Surrogate-model predictions (not simulated directly):

We ran ML-r2SCAN+rVV10 on Ba2RhTe [I-42d] and found that its plasma frequency is 1.93 eV.

When tetragonal AgBa$_2$H$_2$InP$_2$ [#115] is calculated with ML-r²SCAN, the shear modulus is 26.9 GPa.

When rhombohedral N$_5$NbNiTi$_2$ [#160] is calculated with ML-GGA-PBEsol, the estimated band gap is 0.00 eV.

When tetragonal osmium dioxide [#136] is calculated with ML-PBEsol with spin–orbit coupling, the phonon-limited resistivity at 300 K is 15.0 μΩ cm.